| Formula | Space group | System | Method | Remark | Result |
|---|---|---|---|---|---|
| (3-2-12) InTc7Nb6 surface | #148 | - | ML-r2SCAN | - | work function φ 4.30 eV |
| SrBa5O6 | #12 | H_i | an ML model of the study of a defect (r2SCAN, against HSE06's band edges, with one trapped carrier's self-interaction removed) | further charges may be stable | defect formation enthalpy at mid-gap E_F under the growth conditions most favourable to the defect 0.39 eV |
| Sc4SiSb2Te | #121 | - | ML-HSE06+D3 | - | predicted E_gap 0.00 eV |
| niobium carbide (100)–bismuth oxybromide monolayer interface | - | - | ML-r2SCAN+rVV10 | - | rigid work of separation 0.45 J/m2 |
| aluminum(110)–titanium trisulfide monolayer interface | - | - | ML-r2SCAN+rVV10 | - | rigid work of separation 2.09 J/m2 |
| BaSrZn2O2Se2 | P3m1 | Nd on Sr's site | ML-HSE06 | further charges may be stable; 4f levels left out | (+/0) thermodynamic transition level above the valence band edge 3.15 eV |
| Ni4Zn2Mg3Tb18 | #221 | - | ML-r2SCAN | 4f levels left out | predicted E_gap 0.00 eV |
| melt-quenched amorphous Te0.74Se0.16Ge0.1 | - | - | ML-r2SCAN+rVV10 | a learned potential made the glass | gravimetric density 5.39 g/cm³ |
| orthorhombic perovskite-type calcium titanate (100)/barium(110) interface | - | - | ML-r2SCAN+rVV10 with HSE06 band edges | - | φ_Bn -0.03 eV |
| W2HfO8 | #198 | La_Hf | ML-r2SCAN with HSE06 band edges | further charges may be stable | (0/-) thermodynamic transition level above the valence band edge 1.45 eV |
| VRhSb | F-43m | (110) surface | ML-PBEsol | - | work function φ 4.48 eV |
| Ba4Mg3Au2 | C2/m | Ba and Mg on each other's sites, charge: 0 | ML-r2SCAN | - | close anti-site pair energy 1.01 eV |
| CaSbF7 | #164 | migration of the Ca vacancy, ion charge: 2, path: the easiest | ML-HSE06 on a learned potential's paths | - | migration energy ΔE_m 1.93 eV |
| melt-quenched amorphous Te0.48Si0.35Ta0.09P0.08O2.08 | - | - | ML-r2SCAN+rVV10 | a learned potential made the glass | per-atom formation energy -2.00 eV per atom |
| technetium–hafnium oxide interface | - | - | ML-r2SCAN | a learned potential made the glass; this method failed a lab check | gate electrode EWF 4.08 eV |
| Zn2Sr2O2SeS | #156 | La_Sr, in the growth regime where the defect forms most readily | ML-r2SCAN with HSE06 band edges | further charges may be stable | defect formation energy at mid-gap -0.29 eV |